Surrogate-model predictions

Crystal  Space group  Case  Method  Pairing energy (energy cost of separating the pair) for Fermi energy at the conduction band edge [eV]
monoclinic hafnium(IV) oxide  P2₁/c  Li-F pair (Liᵢ–F_{O})  ML-predicted HSE06  0.57